Approximate values from a learned model for known or invented materials.

| compound | symmetry | method | remark | result |
|---|---|---|---|---|
| Th<sub>10</sub>Sb<sub>6</sub>Te<sub>5</sub>As<sub>10</sub> | P31m, #157 | ML-r2SCAN meta-GGA | - | bulk resistivity at room temperature 70 μΩ·cm |
| amorphous Si<sub>0.65</sub>B<sub>0.21</sub>P<sub>0.14</sub>O<sub>1.96</sub> | - | ML-r2SCAN+rVV10 | a learned potential made the glass | formation energy relative to the pure elements -2.78 eV atom⁻¹ |